ML estimates for materials that may not exist.

## Zn2PC [No. 194]
ML-r²SCAN results
estimated electronic band gap: 0.0 eV

## Nb2O5 [No. 55]
ML-r2SCANh results
static k value: 32

## trigonal SrMg2Sb2(0001)/tetragonal InGaAs2(100) [zincblende (110)]
ML-r2SCAN+rVV10 with HSE06 band edges results
valence-band edge of SrMg2Sb2 above that of InGaAs2: 0.0 eV

## Co4Cu [No. 87], (310)-oriented surface
ML-r²SCAN results
workfunction: 4.8 eV

## Zr8Rh [No. 139]
ML-r²SCAN results
bulk modulus: 99 GPa

## Ca4ZrN5 [No. 87]
ML-GGA-PBEsol results
resistivity ρ at 300 K: 69 uOhm cm

## amorphous Hf60Cu27B13 oxide
ML-r2SCAN+rVV10 results
remark: a learned potential made the glass
energy of formation ΔEf: -3.1 eV/atom

## P31c Ge3N4(10-10) on Fm-3m BaO(100)
ML-r2SCAN+rVV10 with HSE06 band edges results
valence-band edge of Ge3N4 above that of BaO: -0.1 eV